{"compound": "monoclinic Ta2Te3(20-1) on a cubic TaN(100) substrate, fit 2", "method": "ML-r2SCAN+rVV10", "contact potential across the interface [eV]": 1.7}
{"compound": "cubic Ba3SnO(111) on a CsCl-type PrHg(100) substrate", "method": "ML-r2SCAN+rVV10", "contact potential across the interface [eV]": -0.5}